Rough figures, taken from calculations and perturbed at random

approximate HSE06 predicts that the (Hf_{Al}–Zr_{Al}) defect complex in alpha-Al2O3 has a binding energy (positive if they attract) (Fermi level at the valence band's top) of 0.14 eV.
approximate HSE06 gives the (In_{Hf}–V_{O}) defect complex in monoclinic HfO2 (space group P2_1/c, monoclinic) a binding energy (positive if they attract) (In_Hf(-1) + v_O(+2) → In_Hf–v_O(+1)) of 1.04 eV.
approximate HSE06 predicts that the (P_{Si}–V_{Si}) defect complex in 4H-SiC (space group P6_3mc, hexagonal) (remark: P_Si–v_Si(+1) can rearrange into a lower defect; P_Si–v_Si can rearrange into a lower defect; v_Si can rearrange into a lower defect) has a binding energy (positive if they attract) (P_Si(+1) + v_Si(0) → P_Si–v_Si(+1)) of 0.6 eV.
approximate HSE06 predicts that the (Ge_{Si}–V_{N}) defect complex in β-Si3N4 has a transition level above valence band (-2/-3) of 4.24 eV.